CdMg2Te3 (Cc, no. 9) was studied in ML-HSEsol, where its ε(0) equals 8.0.